Estimates, from a fitted model

Columns: ML-estimated bulk modulus B [gigapascals]; ML-estimated volume per atom [Å³]; ML-estimated hardness [GPa]; ML-estimated thermal conductivity λ [W/(m K)]
ZnS2O6F2 is 25 13.32 3.02 1.82
CoNbGaC is 190 12.35 4.81 18.0
Ce2CuSe4 (#227) is 63 25.0 2.81 1.27
ZnP2H4O8 is 40 10.05 3.29 1.54
Si0.72Ge0.28 is 90 20.6 9.3 52
ScNb3O9 is 150 11.83 8.5 2.32
Tl2ZnC4N4 is 20 20.1 1.65 1.49
Sb1.14As0.86 is 44 26.3 1.19 10.0
SrNi3Se4 is 64 19.80 2.78 2.62
Mg2Fe5B2Pt is 160 11.85 9.8 10.1
MgH is 43 12.07 1.61 71
SrTiBi is 42 29.5 2.01 2.29
Rb3Fe2Br9 (#164) is 15 31.2 0.90 0.83
GePRe is 200 14.85 12.4 13.6
SrRuS3 is 80 19.50 4.38 2.13
Ta2Pd3S8 is 28 20.0 2.54 4.22
RbFe0.64Co7.36 is 100 14.31 2.90 24.8
RbAl3Zn6H42S2O38 is 33 9.23 1.37 1.18
TmTaTe6Se2O20 is 38 15.04 3.64 1.23
Fe0.9975Zr0.0525Au is 150 14.98 3.13 20.0
Ta0.1W0.9 is 300 16.02 6.6 107
PtBr is 30 23.4 1.00 9.4
TeC is 26 22.6 2.99 8.8
TbTlSi is 71 22.7 2.69 11.3